crystal	symmetry	theory	ΔE_f [eV/atom]
Ag2Te3	Fdd2	ML-r2SCAN+rVV10	0.1
Y₃Co₃Bi₄	P4₂/n, no. 86	ML-r2SCAN+rVV10	-0.4